A fitted model's guesses:

cubic GaAs(110) covered by γ-Ca₂GeO₄(010) / ML-r2SCAN+rVV10 (remark: this method failed a lab check) / interface separation energy: 0.96 J/m^2